ML estimates for real and hypothetical materials:

When hexagonal NbN(101̄0) deposited on tetragonal Sr₄P₂O(001) is calculated with ML-r2SCAN+rVV10 with HSE06 band edges (remark: this method failed a lab check), the electron barrier height is 1.3 eV.